All values below are estimates from a machine-learned model of what the named method would give, not calculations or measurements. Some random noise has been added.

Note that the surrogate r2SCAN relaxed work of adhesion for an interface holding 9.9e14 Cl atoms per square centimetre between W(110) and rhombohedral perovskite-type LaAlO3(11-20) (remark: not checked against measurements) is 0.2 J/m2.
The value we adopt for the surrogate r2SCAN+rVV10 relaxed work of separation (impurity left on the energetically preferred surface) of W(110) on Fe2P-type Pd2Si(10-11) with a sheet density of 9.4e14 N atoms per cm² trapped beneath the film (remark: this method has passed no lab check, and failed one on pairs that react) is 2.1 J/m².
The surrogate r2SCAN functional places the relaxed interfacial work of separation for the TiN(001)-on-ε-TaN-type TaN(11-20) interface carrying B at a coverage of 0.56 ML (remark: not checked against measurements) at about 1.8 J/m2.
Next is rutile-type GeO2(110) coated with Cr(110), with Mg impurities at 4.2e14 cm⁻² at the boundary (remark: this method failed a lab check: a work of adhesion's change between two substrates), where surrogate r2SCAN+rVV10 puts the film-substrate work of separation (including relaxation, with the impurity remaining on the surface where it is more stable) at 1.74 J/m².
With surrogate r2SCAN+rVV10, the impurity-modified work of separation for a film of Ir(111) on Fe2P-type Pd2Si(11-21) with 0.12 ML of Al at the interface (remark: this method has passed no lab check, and failed one on pairs that react) is 3.6 J/m2.
Method: surrogate r2SCAN; property: relaxed separation work; structure: Ga(010)/4H-type SiC(11-20) with Mg impurities at 7.5e14 cm⁻² between film and substrate (remark: not checked against measurements); value: 1.3 J/m².
The film-substrate work of separation (including relaxation, with the impurity remaining on the surface where it is more stable) obtained with surrogate r2SCAN for a layer of Pd(111) on a substrate of Ti-ended TiB2(0001) (aluminium diboride structure) with N at an areal density of 5.4 nm^-2 sandwiched between them (remark: not checked against measurements) is 2.9 J/m².
In the surrogate r2SCAN+rVV10 description of the Sc(0001)/Si2N2O(110) (sinoite structure) interface with P at 10.9 atoms per nm² (remark: this method failed its lab check), the relaxed adhesion energy (work per area to split the interface, minimized over which surface keeps the impurity) is about 1.6 J/m².
For Sn(100) deposited over 6.4 atoms/nm² of Mn on rhombohedral MoB2-type MoB2(10-14) (remark: this method has passed no lab check, and failed one on pairs that react), the interfacial work of separation (both surfaces relaxed, impurity retained by the one that binds it more strongly) expected from surrogate r2SCAN+rVV10 is about 3.24 J/m².
For an overlayer of Au(001) on rhombohedral MoB2-type MoB2(10-14) with O impurities at 5.7e14 cm⁻² at the buried interface (remark: this method has passed no lab check, and failed one on pairs that react), surrogate r2SCAN+rVV10 gives the separation energy per unit area (after relaxation, impurity kept on the side that minimizes the energy) as 1.2 J/m2.
For the relaxed work of separation (impurity left on the energetically preferred surface) for Sn(100) on B-type pentoxide-type Nb2O5(111) with Mg at a coverage of 0.80 ML where the two meet (remark: not checked against measurements), the surrogate r2SCAN value is 1.4 J/m².
Evaluating the interfacial work of separation (both surfaces relaxed, impurity retained by the one that binds it more strongly) for an overlayer of Co(0001) on CeO2(111) (fluorite structure) with O at a dose of 3.9e14 cm^-2 at the buried interface (remark: this method failed a lab check: a work of adhesion's change between two substrates) with surrogate r2SCAN+rVV10 gives about 1.2 J/m2.
Based on surrogate r2SCAN+rVV10, the relaxed film-substrate work of separation for the Re(0001)/VB(111) (CrB structure) interface with 1.1e15 C atoms per square centimetre (remark: this method has passed no lab check, and failed one on pairs that react) is estimated at 4.8 J/m2.
Surrogate r2SCAN puts the work of separation (relaxed, with the impurity staying on whichever surface gives the lower energy) for Cd(0001) on M′-fergusonite-type YTaO4(-111) with 1.1e15 atoms/cm² of F between them (remark: not checked against measurements) at about 0.8 J/m².
Based on surrogate r2SCAN+rVV10, the relaxed film-substrate work of separation for the Pd(111)-on-Y2SiO5(001) (X2 oxyorthosilicate structure) interface carrying B at an areal density of 7.3 nm^-2 (remark: this method failed a lab check: a work of adhesion's change between two substrates) is estimated at 2.02 J/m².
Evaluating the relaxed separation work for an interface holding an amount of C equivalent to 0.25 ML between CuPd(110) and In2O3(110) (bixbyite structure) (remark: not checked against measurements) with surrogate r2SCAN gives 2.2 J/m².
If surrogate r2SCAN is used for Al3Sc(111) in contact with WSi-ended W5Si3-type W5Si3(110) across an interface containing an amount of Mg equivalent to 1/4 ML (remark: not checked against measurements), the resulting interfacial work of separation is about 1.7 J/m2.
